Estimates, from a fitted model

For each compound: ML-estimated Vickers hardness [gigapascals]; ML-estimated shear modulus μ [GPa]
BaCeAuS3 = 2.07 24.7
AlTaB = 14.3 138
RhMn2 = 5.1 75
CaCoGe2 = 4.54 43.5
VCrHfNbZr = 4.79 42.1
Ti0.57Zr0.43Zn2 = 5.9 62
GdZrTaTiVC5 (Fm-3m, no. 225) = 19.3 152
Ga4SiC4 = 10.1 99
K2Se2O5 = 1.31 12.3
NaAl0.01Ga0.99O2 = 4.40 34.9
GdSn1.3Ge0.7 = 2.33 36.2
Zr1.9Ni2Sn1.1 = 9.7 67
Pd0.96Pt0.02Bi1.02Ag0.027Cu0.003Se0.94S0.02 = 2.74 27.7
Hf0.53Ta0.47B2 = 19.2 240
ZrPO3 = 9.8 42.0
GdSi2Ti2 = 6.9 69
Ga2Fe7Si5 = 9.3 118
Pd0.96Pt0.02Bi1.02Ag0.03Se0.94S0.005Au0.015 = 2.72 27.2
ScRh3B0.67C0.33 = 8.8 94
ZrCr1.1Al0.9 = 7.6 60
HfNbTaAl0.3Ir0.7CrC5 = 16.9 145
FeNa2 = 0.500 6.2
Pd0.96Pt0.02Bi1.02Ag0.0075Cu0.0225Se0.94S0.02 = 2.74 27.6
HfAgO2 (F-43m, no. 216) = 6.6 55
FeCoGePd = 3.71 47.5
Hf0.41Nb0.59Gd2 = 1.48 25.7
Er2Al2P2O11 = 8.7 78
TiGe = 8.4 77
LuMn2 = 6.0 56
LiIn4Ni = 2.14 27.3
Rh3Ge2 = 6.2 69
GeAgS2 = 2.00 18.0